Estimated by a model fitted to DFT

4H-SiC, S at the C position paired with Cl at the C position by ML-estimated HSE06 => binding energy (positive if they attract) (Cl_C(+2) + S_C(+2) → Cl_C–S_C(+4)) -1.61 eV
alpha-quartz SiO2, P at the Si position paired with Na at the Si position by surrogate HSE06 => binding energy (positive if they attract) (Na_Si(0) + P_Si(+1) → Na_Si–P_Si(+1)) 1.36 eV
zinc-blende InP (space group F-43m), Al on In's site next to Al on In's site by ML-estimated HSE06 => binding energy (positive if they attract) (Fermi level at the conduction band's bottom) -0.1 eV
molybdenite (MoS2) (space group P6_3/mmc), Hf at the Mo position paired with F at the S position by ML-estimated HSE06 => binding energy (positive if they attract) (F_S(0) + Hf_Mo(-2) → F_S–Hf_Mo(-2)) 0.78 eV
bixbyite In2O3 (space group Ia-3), Sc at the In position paired with Mo at the In position by estimated HSE06 => binding energy (positive if they attract) (between neutral defects) 0.05 eV
HfO2 (space group Pca21), Nb on Hf's site next to a vacancy of O by surrogate HSE06 => binding energy (positive if they attract) (Nb_Hf(0) + v_O(0) → Nb_Hf–v_O(0)) 0.67 eV
diamond cubic Si, Co interstitial defect paired with a substitutional Pt impurity by ML-estimated HSE06 => binding energy (positive if they attract) (Pt_Si(-1) + Co_i(+1) → Pt_Si–Co_i(0)) 0.99 eV